ML estimates for materials that may not exist

ordered Ba3Ce2YTe1.5S4.5 (C2/m, no. 12) / ML-r2SCAN+rVV10 / plasma energy: 1.9 eV
Ba2BeAs2 (Cmc21, no. 36), point defect Zn(Ba) / ML-HSE06 (remark: further charges may be stable) / trap level Et − Ev (0/1+): 0.0 eV
zirconia covered by Tl3Sn / ML-r2SCAN (remark: a learned potential made the glass; this method failed a lab check) / EWF: 4.0 eV
TiIr3O8 (Immm, no. 71), Ir/Ti site exchange, charge: 0 / ML-r2SCAN / antisite pair formation energy (nearby sites): -0.2 eV